Surrogate-model predictions

Task: estimate the surrogate r2SCAN+rVV10 result for a film of Ni₃Sn₄(100) [C2/m] on CaSnF₆(01-12) [R-3] (remark: this method failed a lab check: work of separation).
Answer: work of separation 0.8 J m-2

Task: estimate the surrogate r2SCAN+rVV10 result for a film of Ir₂P(100) [Fm-3m] on Pt₂Si(112) [I4/mmm].
Answer: work of separation 3.9 J m-2

Q: What does surrogate r2SCAN+rVV10 give for a film of V₃Ge(110) [Pm-3n] on MgAu(110) [Pm-3m]?
A: The work of separation is 2.9 J m-2.

Task: estimate the surrogate r2SCAN+rVV10 result for a film of NaErS₂(10-14) [R-3m] on Cu₃NbSe₄(110) [P-43m].
Answer: work of separation 0.7 J m-2

Q: What does surrogate r2SCAN+rVV10 give for a film of Hf(0001) [P6₃/mmc] on TiC(100) [Fm-3m]?
A: The work of separation is 3.7 J m-2.

Q: What does surrogate r2SCAN+rVV10 give for a film of TiO₂(100) [P4₂/mnm] on AgYTe₂(100) [P-42₁m]?
A: The work of separation is 0.7 J m-2.

Task: estimate the surrogate r2SCAN+rVV10 result for Cmcm NbB(001) on Pm-3m LaSn3(111).
Answer: work of separation 2.6 J m-2

Task: estimate the surrogate r2SCAN+rVV10 result for P63/mmc Os(0001) on Pnma GeSe(100) (remark: this method failed a lab check: work of separation).
Answer: work of separation 2 J m-2

Q: What does surrogate r2SCAN+rVV10 give for a film of YNi₂(100) [Fd-3m] on Ni₃S₂(10-11) [R32]?
A: The work of separation is 2.5 J m-2.

Q: What does surrogate r2SCAN+rVV10 give for a film of Ta(110) [Im-3m] on HfRu(111) [Pm-3m]?
A: The work of separation is 4.8 J m-2.

Q: What does surrogate r2SCAN+rVV10 give for I41/amd ScPO4(110) on Pmn21 Te2SO7(010)?
A: The work of separation is 0.3 J m-2.

Q: What does surrogate r2SCAN+rVV10 give for a film of WC(10-11) [P-6m2] on Ni₂Si(001) [Pnma]?
A: The work of separation is 5 J m-2.

Task: estimate the surrogate r2SCAN+rVV10 result for a film of Y₂Ge₂O₇(001) [P4₃2₁2] on K₂PdCl₄(001) [P4/mmm].
Answer: work of separation 1 J m-2

Q: What does surrogate r2SCAN+rVV10 give for a film of DyCl₃(001) [Cmcm] on SrTiO₃(100) [Pm-3m]?
A: The work of separation is 0.4 J m-2.

Task: estimate the surrogate r2SCAN+rVV10 result for CuZn(110) deposited on orthorhombic perovskite-structured LaScO₃(010) (remark: this method failed a lab check: a work of adhesion's change between two substrates).
Answer: work of separation 1.4 J m-2

Q: What does surrogate r2SCAN+rVV10 give for a film of W(110) [Im-3m] on Y₂S₃(10-1) [P2₁/m] (remark: this method failed a lab check: work of separation)?
A: The work of separation is 1.5 J m-2.

Q: What does surrogate r2SCAN+rVV10 give for a film of NbAs(101) [I4₁md] on VN(100) [Fm-3m]?
A: The work of separation is 1.6 J m-2.

Q: What does surrogate r2SCAN+rVV10 give for a film of Ag₃Sn(100) [Pmmn] on PrB₆(111) [Pm-3m]?
A: The work of separation is 1.3 J m-2.

Q: What does surrogate r2SCAN+rVV10 give for a film of MnPt(001) [P4/mmm] on Fe(110) [Im-3m]?
A: The work of separation is 4.4 J m-2.

Task: estimate the surrogate r2SCAN+rVV10 result for a film of V₃B₂(100) [P4/mbm] on NiAl(110) [Pm-3m].
Answer: work of separation 3.9 J m-2

Task: estimate the surrogate r2SCAN+rVV10 result for a film of IrO₂(101) [P4₂/mnm] on CuGaTe₂(110) [I-42d] (remark: this method failed a lab check: work of separation).
Answer: work of separation 1.2 J m-2

Task: estimate the surrogate r2SCAN+rVV10 result for a film of Mo₅Si₃(110) [I4/mcm] on TiO₂(101) [P4₂/mnm] (remark: this method failed a lab check: work of separation).
Answer: work of separation 1.9 J m-2

Q: What does surrogate r2SCAN+rVV10 give for a film of Lu(0001) [P6₃/mmc] on Ir₄Si₅(001) [P2₁/m]?
A: The work of separation is 4.4 J m-2.

Q: What does surrogate r2SCAN+rVV10 give for a film of Li(111) [Im-3m] on PtSi(101) [Pnma]?
A: The work of separation is 2.7 J m-2.

Task: estimate the surrogate r2SCAN+rVV10 result for a film of SrS(100) [Fm-3m] on AgI(100) [F-43m].
Answer: work of separation 0.5 J m-2

Q: What does surrogate r2SCAN+rVV10 give for a film of K(111) [Im-3m] on Si₃Ge(110) [P-4m2] [diamond structure (100)] (remark: this method failed a lab check: work of separation)?
A: The work of separation is 1.5 J m-2.

Q: What does surrogate r2SCAN+rVV10 give for a film of MgI₂(0001) [P-3m1] on CaMg₂Sb₂(0001) [P-3m1]?
A: The work of separation is 0.2 J m-2.

Q: What does surrogate r2SCAN+rVV10 give for P21/c Ca3WO6(010) on Fd-3m Si(110)?
A: The work of separation is 1.9 J m-2.

Task: estimate the surrogate r2SCAN+rVV10 result for C2/m As2Te3(100) on P42/ncm AuBr(001).
Answer: work of separation 0.2 J m-2

Q: What does surrogate r2SCAN+rVV10 give for a film of CuS₂(100) [Pa-3] on PrN(100) [Fm-3m] (remark: this method failed a lab check: work of separation)?
A: The work of separation is 1.3 J m-2.

Q: What does surrogate r2SCAN+rVV10 give for a film of CsCl(110) [Pm-3m] on CsPbBr₃(100) [Pm-3m]?
A: The work of separation is 0.4 J m-2.

Q: What does surrogate r2SCAN+rVV10 give for a film of Bi(01-12) [R-3m] on Zr(10-10) [P6₃/mmc]?
A: The work of separation is 2.5 J m-2.